Crystal & Space group & Case & Method & Surface energy [J/m²] \\
\hline
Ni3Si7 & Im-3m & (110) surface & ML-r2SCAN meta-GGA & 0.8 \\